Y3TaO8 (space group Cm) / ML-r²SCAN+U / estimated band gap: 3.8 eV
KAg3HoTa3O12 (space group P21/m), (001) surface / ML-DFT (PBEsol) / surface energy: 0.8 J/m2
Li2PtTeO6 (space group #34) / ML-r2SCAN meta-GGA / hole mass: 3 m_e
MoN (10−10) (δ-MoN type)–NiAl (110) interface / ML-r²SCAN+rVV10 (remark: this method failed a lab check) / work of separation: 2.3 J/m²
Sn2Pb2SeN4O (space group #2), (11-1) slab / ML-r²SCAN+rVV10 / ionization energy: 5.0 eV
AgZn2AlSe4 (space group I-42m) / ML-HSE06 hybrid DFT / electronic permittivity: 6.0
CsCuHfSe3 (space group Pnma), (121) surface / ML-r²SCAN+rVV10 / surface energy: 0.5 J/m2
elemental selenium (space group #225), dilute Mo solute / ML-r2SCAN meta-GGA / heat of solution from its element: -0.8 eV
C4H6ClN3O4 (space group #1) / ML-HSE06 hybrid DFT / electronic permittivity: 2.7
PtRh5Te8 (space group #65) / ML-HSE06 hybrid DFT / estimated band gap: 0.0 eV
Ca4Si7Ge7Pt24 (space group I-4m2) / ML-r2SCAN meta-GGA / estimated band gap: 0.0 eV
BaCo4As12 (space group #107) / ML-revTPSS / energy of formation: -0.4 eV/atom
antimony oxysulfide (space group #2), O-site N, in the growth that favours it most / ML-r²SCAN+rVV10 with HSE06 band edges (remark: further charges may be stable) / formation energy with Fermi level in mid gap: 2.5 eV
largely disordered NiTi on amorphous HfO2 with 7 O/nm² between them / ML-r2SCAN meta-GGA (remark: a learned potential made the glass; this method failed a lab check) / effective work function: 3.9 eV
Si1−xGex (x = 0.125)/InxAl1−xAs (x = 0.0625) heterojunction grown on Ge(110) / ML-HSE06 + SOC (remark: this method failed a lab check) / hole barrier from the first layer into the second: 0.5 eV
Pmn21 Te2SO7(010) on F-43m ScNiSb(110) / ML-r²SCAN+rVV10 (remark: this method failed a lab check) / work of separation: 0.7 J/m²